As a reference point, YIO has an ML-estimated band gap of 4.66 electronvolts.

"Rb2HgSnSe4 [Pc]","ML-estimated band-gap energy","2.1 electron volts"

Input parameters for SnPdS3: ML-estimated energy gap = 1.77 eV

By comparison, the ML-estimated fundamental band gap of K4PbS3 (potassium lead sulfide) is 2.4 electron volts.

The ML-estimated band gap of V2W2O9 (vanadium tungsten oxide) is 1.4 electron volts.

The ML-estimated fundamental band gap of In0.96Ga0.04Sb (indium gallium antimonide) is 0.40 electron volts.

The accepted ML-estimated forbidden gap of RbLi2YbS3 (rubidium lithium ytterbium sulfide) is 3.40 eV.

In Cd0.07Zn0.93Se (cadmium zinc selenide) (F-43m) the ML-estimated band gap is 1.94 eV at room temperature.

Nominal ML-estimated bandgap of SrIn1.8Ga0.2Se2S2: 2.23 eV

GeZr0.4Ti0.6Se3 (Pnma) displays an ML-estimated bandgap of 0.86 electron volts.

Short answer: ML-estimated forbidden gap of K2Zr(AuS2)2 is 1.4 electron-volts.

Eu2Si2NiTe6O exhibits an ML-estimated energy gap of 1.1 electron volts.